# ML estimates for possibly hypothetical materials (not simulated directly)

Q: What does ML-r²SCAN+rVV10 with HSE06 band edges give for the interface between Pd(111) and MgF₂(100)?
A: The electron barrier height is 3.25 eV.

Q: What does ML-r²SCAN+rVV10 with HSE06 band edges give for the interface between Fe(110) and Al₂SiO₅(101)?
A: The electron barrier height is 2.75 eV.

Q: What does ML-r²SCAN+rVV10 with HSE06 band edges give for the interface between Cu₃Au(111) and LaInO₃(100)?
A: The electron barrier height is 1.72 eV.

Q: What does ML-r²SCAN+rVV10 with HSE06 band edges give for the interface between Al(111) and Li₃PO₄(110)?
A: The electron barrier height is 3.84 eV.

Task: estimate the ML-r²SCAN+rVV10 with HSE06 band edges result for the interface between W(110) and polar orthorhombic hafnia-type ZrO₂(210).
Answer: electron barrier height 1.70 eV

Task: estimate the ML-r²SCAN+rVV10 with HSE06 band edges result for the interface between CuPd(110) and La₂SiO₅(100).
Answer: electron barrier height 3.20 eV

Task: estimate the ML-r²SCAN+rVV10 with HSE06 band edges result for Cu3Au(111) on YF3(001) (β-YF3 structure).
Answer: electron barrier height 4.62 eV

Q: What does ML-r²SCAN+rVV10 with HSE06 band edges give for Ga(010) on MgTiO3(0001) (ilmenite structure)?
A: The electron barrier height is 2.19 eV.

Task: estimate the ML-r²SCAN+rVV10 with HSE06 band edges result for the interface between Pt(111) and KCl(001).
Answer: electron barrier height 3.73 eV

Task: estimate the ML-r²SCAN+rVV10 with HSE06 band edges result for the interface between Pt(001) and YAlO₃(100).
Answer: electron barrier height 4.04 eV

Task: estimate the ML-r²SCAN+rVV10 with HSE06 band edges result for the interface between RuAl(110) and BeAl₂O₄(100).
Answer: electron barrier height 5.03 eV

Q: What does ML-r²SCAN+rVV10 with HSE06 band edges give for the interface between Tl(0001) and SrF₂(111)?
A: The electron barrier height is 3.02 eV.

Q: What does ML-r²SCAN+rVV10 with HSE06 band edges give for the interface between Sb(0001) and WO₃(010)?
A: The electron barrier height is 0.17 eV.

Task: estimate the ML-r²SCAN+rVV10 with HSE06 band edges result for Pb(001) on Li-ended LiAlO2(101) (γ-LiAlO2 structure).
Answer: electron barrier height 2.93 eV

Task: estimate the ML-r²SCAN+rVV10 with HSE06 band edges result for the interface between Cu(111) and YOF(0001).
Answer: electron barrier height 3.34 eV

Task: estimate the ML-r²SCAN+rVV10 with HSE06 band edges result for the interface between Pt(111) and Y₂SiO₅(001).
Answer: electron barrier height 4.21 eV

Q: What does ML-r²SCAN+rVV10 with HSE06 band edges give for the interface between Al(111) and Hf-terminated SrHfO₃(010)?
A: The electron barrier height is 1.73 eV.

Task: estimate the ML-r²SCAN+rVV10 with HSE06 band edges result for Cu(111) on LiTaO3(11−20) (lithium niobate structure).
Answer: electron barrier height 1.35 eV

Q: What does ML-r²SCAN+rVV10 with HSE06 band edges give for the interface between Ru(0001) and MgF₂(100)?
A: The electron barrier height is 3.03 eV.

Task: estimate the ML-r²SCAN+rVV10 with HSE06 band edges result for the interface between Ni(001) and BeO(11−20).
Answer: electron barrier height 5.15 eV

Task: estimate the ML-r²SCAN+rVV10 with HSE06 band edges result for the interface between TiAl(101) and NaCl(001).
Answer: electron barrier height 2.16 eV

Q: What does ML-r²SCAN+rVV10 with HSE06 band edges give for Ir(001) on C(001) (diamond structure)?
A: The electron barrier height is 4.47 eV.

Q: What does ML-r²SCAN+rVV10 with HSE06 band edges give for Ni(111) on LaAlO3(10−14) (rhombohedral perovskite structure)?
A: The electron barrier height is 1.67 eV.

Task: estimate the ML-r²SCAN+rVV10 with HSE06 band edges result for the interface between Ni(111) and HfGeO₄(001).
Answer: electron barrier height 2.09 eV